Rough figures, taken from calculations and perturbed at random

We ran approximate DFT-HSE06 on interstitial lithium (Li<sub>i</sub>) diffusion in wurtzite gallium(III) nitride (q=+1) and found that its migration energy barrier along the [0 0 1] direction is 1.39 eV. When interstitial vanadium diffusion in 3C-silicon carbide (q=+2, unpaired electrons: 3) is calculated with approximate DFT-r2SCAN (remark: If the spin changes on the way, to 1 unpaired electrons, the barrier in r2SCAN could be as low as 2.49 eV; If the spin changes on the way, to 1 unpaired electrons, the barrier in HSE06 could be as low as 2.58 eV), the migration barrier in all three dimensions is 3.27 eV.